K<sub>8</sub>TeC<sub>8</sub>S<sub>7</sub>N<sub>8</sub> in C2/c, monoclinic by ML-r2SCAN+rVV10 and r2SCAN => wavenumber of the most intense infrared band 2152 1/cm
Na2HoF5 in C222 by ML-r²SCAN => wavenumber of the most intense infrared band 339 1/cm
Ca<sub>3</sub>Al<sub>2</sub>MoO<sub>9</sub> in P-3m1, trigonal by ML-r²SCAN => wavenumber of the most intense infrared band 383 1/cm
Ca<sub>2</sub>Te<sub>2</sub>O<sub>7</sub> in Cm, monoclinic by ML-r²SCAN => wavenumber of the most intense infrared band 520 1/cm
KNa<sub>5</sub>AlAs<sub>3</sub> in C2/m, monoclinic by ML-r²SCAN => wavenumber of the most intense infrared band 329 1/cm
RaGaF5 in C2/c by ML-r²SCAN => wavenumber of the most intense infrared band 480 1/cm
Al<sub>2</sub>CS in I-42d, tetragonal by ML-r²SCAN => wavenumber of the most intense infrared band 738 1/cm
Sr<sub>6</sub>ZrSe<sub>8</sub> in Fm-3m, cubic by ML-r2SCAN+rVV10 and r2SCAN => wavenumber of the most intense infrared band 145 1/cm
Ba<sub>3</sub>Zn<sub>3</sub>V<sub>2</sub>TeO<sub>14</sub> in P321, trigonal by ML-r²SCAN => wavenumber of the most intense infrared band 715 1/cm
LaSc<sub>3</sub>O<sub>7</sub> in P2<sub>1</sub>/m, monoclinic by ML-r2SCAN+U and HSE06 => wavenumber of the most intense infrared band 312 1/cm
Ho<sub>3</sub>AgGeS<sub>7</sub> in P6<sub>3</sub>, hexagonal by ML-r²SCAN => wavenumber of the most intense infrared band 227 1/cm
Na<sub>4</sub>MnRe<sub>3</sub>O<sub>16</sub> in I4<sub>1</sub>/a, tetragonal by ML-r²SCAN => wavenumber of the most intense infrared band 900 1/cm
TiZn<sub>3</sub>Si<sub>2</sub>Ge<sub>3</sub>O<sub>15</sub> in P-1, triclinic by ML-r²SCAN => wavenumber of the most intense infrared band 801 1/cm
AuGaSnSe<sub>3</sub> in Cmcm, orthorhombic by ML-r2SCAN+rVV10 and r2SCAN => wavenumber of the most intense infrared band 140 1/cm
RbNbO<sub>3</sub> in Amm2, orthorhombic by ML-r²SCAN => wavenumber of the most intense infrared band 267 1/cm
Hf<sub>4</sub>ZrTi<sub>3</sub>N<sub>8</sub>O<sub>4</sub> in Cm, monoclinic by ML-r²SCAN => wavenumber of the most intense infrared band 319 1/cm